Estimates from a network trained on simulations for known or invented materials:

When triclinic Au6Al7U5Zr2C3 (space group P1, no. 1) is calculated with ML-DFT (r2SCAN), the DOS at EF with SOC is 0.60 per eV per atom. We ran ML-DFT (r2SCAN) on rhombohedral HgTi5B8 (space group R-3m, no. 166) and found that its electronic density of states at the Fermi level N(EF) is 0.21 per eV per atom. When tetragonal Si2AuGa3Ti4 (space group P-4m2, no. 115) is calculated with ML-DFT (r2SCAN), the reflectance dip wavelength is 489 nm. We ran ML-DFT (r2SCAN) on monoclinic Ta2RaN4 (space group Cc, no. 9) and found that its Debye temperature is 190 K. We ran ML-DFT (r2SCAN) on Sr2NiSi2 (space group C2/m) and found that its imaginary dielectric function ε2 (interband only) at 0.75 eV is 22. We ran ML-r2SCAN+U shifted to the HSE06 gap on CaIn2(OsO4)2(OH) (space group Pbam) and found that its estimated onset energy in excess of the band gap Eg is 0.14 eV. When orthorhombic LiRb2CsH4 (space group Cmcm, no. 63) is calculated with ML-r2SCAN with spin–orbit coupling, the conduction band spin-splitting energy is 0 meV. We ran ML-r2SCAN+U on triclinic Sn2Fe4V5Hf2O24 (space group P-1, no. 2) and found that its Young's modulus (Y) is 155 GPa.